Y2SiO4S (space group Pbcm) | ML-r2SCAN meta-GGA | static k value 16
Cs5LiB2F12 (space group R3) | ML-r2SCAN meta-GGA | static k value 7
TcO3F (space group P2/c) | ML-r2SCAN and r2SCAN+rVV10 | static k value 7
Fr2KPdF6 (space group I4/mmm) | ML-r2SCAN meta-GGA | static k value 6.5
C26H31N3O6 (space group P1) | ML-PBE0 | static k value 3.8
C3H8NNaO6S (space group P21/c) | ML-r2SCAN meta-GGA | static k value 4.6
NaPbBrF2 (space group P4mm) | ML-PBEsol+U | static k value 17
Al7BiTe6Se3 (space group R3) | ML-r2SCAN and r2SCAN+rVV10 | static k value 9
Mg2Si2AsP3 (space group C2) | ML-r2SCAN meta-GGA | static k value 10
Sr4AsPN2O6 (space group Fmm2) | ML-r2SCAN meta-GGA | static k value 13
CsK6Na4Hg2BP6 (space group C2/m) | ML-r2SCAN and r2SCAN+rVV10 | static k value 11
AgMgInF6 (space group P31m) | ML-r2SCAN meta-GGA | static k value 6.1
Ca2TiTa2WO12 (space group P3) | ML-HSE06 hybrid DFT | static k value 20
C10H6BaN4O4 (space group I41/amd) | ML-r2SCAN and r2SCAN+rVV10 | static k value 4.7
K3RuO3 (space group P42/mnm) | ML-r2SCAN, with HSE06's ε∞ | static k value 8
Al3In3WO11 (space group P-62c) | ML-PBE0 | static k value 14